Approximate values from a learned model for known or invented materials (not calculations).

According to ML-r2SCANh, CuSr3Zr4O12 [P4/mmm] (remark: without LO-TO splitting) has a top optical phonon of 817 cm⁻¹.